Task: estimate the ML-r2SCAN+rVV10 result for a-La2O3–Ta2O5 (72 mol% La2O3, 28 mol% Ta2O5) (remark: a learned potential made the glass).
Answer: E_form -3.59 eV atom⁻¹

Task: estimate the ML-r2SCAN+rVV10 result for amorphous Si75Ge13Al12 oxide (remark: a learned potential made the glass).
Answer: E_form -2.81 eV atom⁻¹

Q: What does ML-r2SCAN+rVV10 give for a-Si0.96Ca0.04O0.28N1.12 (remark: a learned potential made the glass)?
A: The E_form is -1.41 eV atom⁻¹.

Task: estimate the ML-r²SCAN result for Co53B40Hf7 amorphous alloy (remark: a learned potential made the glass).
Answer: E_form -0.14 eV atom⁻¹

Task: estimate the ML-r2SCAN+rVV10 result for amorphous Ag61In9Ga30 (remark: a learned potential made the glass).
Answer: E_form 0.03 eV atom⁻¹

Q: What does ML-r2SCAN+rVV10 give for amorphous Si0.68Ca0.16Al0.16O0.993N0.511 (remark: a learned potential made the glass)?
A: The E_form is -2.39 eV atom⁻¹.

Task: estimate the ML-r²SCAN result for amorphous Fe65P26B9 (remark: a learned potential made the glass).
Answer: E_form -0.12 eV atom⁻¹

Q: What does ML-r2SCAN+rVV10 give for a-Si0.44La0.31Zr0.25O0.57N0.85 (remark: a learned potential made the glass)?
A: The E_form is -2.23 eV atom⁻¹.